Predictions of a model fitted to DFT for possibly hypothetical materials (not calculations)

ML-HSE06 with spin–orbit coupling predicts that Al0.1875Ga0.8125P/ZnSe0.9375Te0.0625 on GaAs(110) (remark: this method failed a lab check) has a valence-band offset (first layer minus the second layer) of 0.4 eV.

ML-HSE06 with spin–orbit coupling predicts that the InxGa1−xP (x = 0.3125)/Al0.75Ga0.25As0.5P0.5 interface, pseudomorphic on GaAs(001) (remark: this method failed a lab check) has a valence-band offset (first layer minus the second layer) of 0.2 eV.

ML-HSE06 with spin–orbit coupling predicts that the AlxGa1−xSb (x = 0.5)/HgxZn1−xTe (x = 0.0625) interface, pseudomorphic on GaAs(110) (remark: this method failed a lab check) has a valence-band offset (first layer minus the second layer) of 0.6 eV.

ML-HSE06 with spin–orbit coupling predicts that the In0.1875Al0.8125As0.9375P0.0625/GaP1−xSbx (x = 0.125) interface, pseudomorphic on GaAs0.75P0.25(110) (remark: this method failed a lab check) has a valence-band offset (first layer minus the second layer) of -0.2 eV.

ML-HSE06 with spin–orbit coupling gives the InP/InxAl1−xAs (x = 0.1875) interface, pseudomorphic on GaAs0.375Sb0.625(110) (remark: this method failed a lab check) a valence-band offset (first layer minus the second layer) of -0.1 eV.

ML-HSE06 with spin–orbit coupling predicts that the In0.875Ga0.125As0.4375P0.5625/In0.875Al0.125As0.1875P0.8125 interface, pseudomorphic on InP(001) (remark: this method failed a lab check) has a valence-band offset (first layer minus the second layer) of 0.2 eV.

ML-HSE06 with spin–orbit coupling predicts that the CdS1−xSex (x = 0.6875)/InxGa1−xSb (x = 0.125) interface, pseudomorphic on GaSb(001) (remark: this method failed a lab check) has a valence-band offset (first layer minus the second layer) of -1.5 eV.

ML-HSE06 with spin–orbit coupling predicts that the AlxGa1−xAs (x = 0.3125)/Al0.5625Ga0.4375As0.8125Sb0.1875 interface, pseudomorphic on Si(001) (remark: this method failed a lab check) has a valence-band offset (first layer minus the second layer) of -0.2 eV.

ML-HSE06 with spin–orbit coupling gives the In0.9375Ga0.0625As0.9375Sb0.0625/In0.25Al0.75As0.25Sb0.75 interface, pseudomorphic on InAs0.4375Sb0.5625(001) (remark: this method failed a lab check) a valence-band offset (first layer minus the second layer) of 0.0 eV.

ML-HSE06 with spin–orbit coupling gives In0.625Al0.375P/Si0.03125Ge0.96875 on InAs(001) (remark: this method failed a lab check) a valence-band offset (first layer minus the second layer) of -1.0 eV.

ML-HSE06 with spin–orbit coupling predicts that the Al0.6875Ga0.3125As0.5Sb0.5/InAs1−xPx (x = 0.9375) interface, pseudomorphic on InP(110) (remark: this method failed a lab check) has a valence-band offset (first layer minus the second layer) of 0.5 eV.

ML-HSE06 with spin–orbit coupling predicts that the InAs/GaAs1−xPx (x = 0.1875) interface, pseudomorphic on GaAs(001) (remark: this method failed a lab check) has a valence-band offset (first layer minus the second layer) of 0.4 eV.

ML-HSE06 with spin–orbit coupling predicts that the InAs/Al0.5Ga0.5As0.75Sb0.25 interface, pseudomorphic on In0.7Al0.3As(001) (remark: this method failed a lab check) has a valence-band offset (first layer minus the second layer) of 0.0 eV.

ML-HSE06 with spin–orbit coupling gives the AlAs1−xPx (x = 0.125)/Zn0.875Cd0.125S0.25Se0.75 interface, pseudomorphic on GaAs(001) (remark: this method failed a lab check) a valence-band offset (first layer minus the second layer) of 0.5 eV.

ML-HSE06 with spin–orbit coupling predicts that the Si1−xGex (x = 0.53125)/Si1−xGex (x = 0.375) interface, pseudomorphic on Si0.75Ge0.25(001) (remark: this method failed a lab check) has a valence-band offset (first layer minus the second layer) of 0.2 eV.

ML-HSE06 with spin–orbit coupling predicts that the CdxMg1−xTe (x = 0.0625)/Cd0.1875Mg0.8125Se0.1875Te0.8125 interface, pseudomorphic on CdTe(001) (remark: this method failed a lab check) has a valence-band offset (first layer minus the second layer) of -0.1 eV.